# Properties predicted by machine learning for possibly hypothetical materials

ML-r²SCAN run on Ge₂K₂O₇Pb₂ (P3̄, #147) finished: E_ZPE = 55.7 meV/atom